Estimates, from a fitted model

# ML-estimated fundamental band gap [eV]; ML-estimated α_L [×10⁻⁶ K⁻¹]
Al5NaS8: 3.6, 13.2
ScCsP2S6: 2.8, 18.1
Te2SeO7: 3.5, 17.7
Pr6S4N2.94O0.06Cl: 2.1, 10.8
SnAg2NiSe4: 0.8, 9.8
SnAg2EuSe4: 1.5, 13.4
SnY2Li2S6: 2.4, 13.7
Cd0.7Be0.3As2: 1.2, 7.1
Sr2MnPb0.06Ge1.94O7: 3.4, 9.4
PbZr2Cs4Se2S6: 2.0, 21.7
In0.53Ga1.47BaSe4: 2.8, 12.8
Cu2Zn0.71Cd0.29SnS4: 1.4, 9.4
TlNb0.03Ta2.97W2O12: 2.1, 5.2
Sn3NbGd3Cs6O16: 4.1, 14.2
ZnSeS4: 2.2, 16.8
BaInGeAlSe6: 2.4, 10.8
GaNaSe3: 2.2, 17.4
Mn2TiSe3S: 0.9, 15.5
Cd0.25Al0.75As0.8Te0.2: 2.0, 5.1
K1.04Rb0.96BaP4O12: 7.2, 20.7
Cd0.33Hg0.67Se: 0.55, 3.8
AgBSe2: 2.8, 8.7
Al2BaSe2S2: 4.4, 12.3
Rb2Cd3S8Sn2: 2.6, 15.8
Ni3P16H14O12: 2.4, 16.6
Cs2GeAs2 (Ibam): 1.3, 26.0
RbNi2K0.06B0.94Cl2O3: 3.7, 17.8
Sb0.1Bi2.9Se2NO11: 3.6, 18.6
KGdSe4: 1.6, 20.8
GaSi0.95Zr0.05AgSe4: 2.5, 9.2
PtTa2O6 (C2/m): 2.3, 3.8
EuKAsP3O12: 2.9, 11.4